Output of a DFT surrogate for real and hypothetical materials (not simulated directly):

ML-r²SCAN on a learned potential's paths predicts that selenium vacancy (V_Se) diffusion in Ir1 Se2 (P4₂/mnm) (path: the easiest) has a diffusion barrier of 2.0 eV.
ML-r²SCAN on a learned potential's paths gives carbon vacancy (V_C) diffusion in C1 N2 Ra1 (I4/mcm) (ion charge: 3, path: the easiest) a diffusion barrier of 1.4 eV.
ML-r²SCAN+rVV10 on a learned potential's paths gives Ba migration by the interstitial mechanism in Ba12TePd5 (C2/m) (path: the easiest) a diffusion barrier of 0.5 eV.
ML-HSE06 on a learned potential's paths predicts that In migration by the vacancy mechanism in Sc3InS6 (C2/c) (charge: 2, path: the easiest) has a diffusion barrier of 1.2 eV.
ML-r²SCAN on a learned potential's paths gives zinc vacancy (V_Zn) diffusion in P2 S6 Zn1 (C2/m) (ion charge: 2, path: the easiest) a diffusion barrier of 0.9 eV.
ML-r²SCAN on a learned potential's paths predicts that Mgᵢ diffusion in Ca7 Mg1 O8 (P3m1) (ion charge: 2, path: the easiest) has a diffusion barrier of 1.2 eV.
ML-HSE06 on a learned potential's paths gives copper vacancy (V_Cu) diffusion in Cu1 F7 P1 (P42₁2) (ion charge: 2, path: the easiest) a diffusion barrier of 1.3 eV.
ML-r²SCAN on a learned potential's paths predicts that aluminum vacancy (v_Al) diffusion in Al3 V1 (Pm-3m) (path: the easiest) has a diffusion barrier of 0.8 eV.
ML-r²SCAN on a learned potential's paths gives O migration by the vacancy mechanism in Ca3Sn2O7 (Cmcm) (charge: -2, path: the easiest) a diffusion barrier of 0.7 eV.
ML-HSE06 on a learned potential's paths predicts that Mn migration by the vacancy mechanism in MnAs2O4 (P42/mbc) (charge: 2, path: the easiest) has a diffusion barrier of 1.0 eV.
ML-r²SCAN on a learned potential's paths gives fluorine vacancy (V_F) diffusion in Co2 F1 O4 P1 (C2/c) (ion charge: -1, path: the easiest) a diffusion barrier of 0.9 eV.
ML-HSE06 on a learned potential's paths gives yttrium vacancy (V_Y) diffusion in In4 N5 Y1 (R-3) (ion charge: 2, path: the easiest) a diffusion barrier of 3.0 eV.